{"compound": "orthorhombic ruthenium indium germanide Ru4In3Ge", "space_group": "Pmmm, no. 47", "method": "ML-DFT (r2SCAN)", "predicted band gap [eV]": 0.0}